This document contains no calculations or measurements, only machine-learned estimates of what each named method would give. Some random noise has been added.

For reference, the ML-HSE06 hybrid DFT E$_{bind}$ (neutral pair from neutral constituents, energy cost of separating the pair) for the complex formed by a Pt interstitial and interstitial Zr in monoclinic ZrO$_2$ (P2$_1$/c) is about 0.17 eV.
The E_bind (neutral defects, positive = bound) for La on Ti's site next to Y on Sr's site in tetragonal SrTiO3 (I4/mcm), according to ML-HSE06 hybrid DFT, is 3.19 eV.
Q: What is the ML-HSE06 hybrid DFT binding energy of the complex (positive if bound) for neutral pair from neutral constituents for the Wᵢ-Zrᵢ associate in HfSiO₄ (I4₁/amd)? A: 1.2 eV.
We report the ML-HSE06 hybrid DFT binding energy (positive if they attract) (between neutral defects) for a vanadium dopant on an In site complexed with an As dopant on an O site in bixbyite In₂O₃ as about 1.3 eV.
The E_b (energy cost of separating the pair) for neutral pair from neutral constituents for a pair made of silver at the aluminum position and an interstitial silver atom in θ-Al2O3, according to ML-HSE06 hybrid DFT, is 5.3 eV.
For the E_bind (neutral pair from neutral constituents, positive = bound) for an Au–Bi defect pair (AuBe–BiO) in bromellite (BeO), the ML-HSE06 hybrid DFT value is 2.49 eV.
The short answer is that the ML-HSE06 hybrid DFT binding energy (positive if they attract) (between neutral defects) for the (Ba_Be + B_i) complex in wurtzite BeO (P63mc, #186) is 1.30 eV.
